Neural-network predictions for known or invented materials (not simulated directly):

1. triclinic (H3O)4HfRuF12 (P-1): ML-r2SCAN+rVV10 shifted to the HSE06 gap optical birefringence at 589 nm 0.056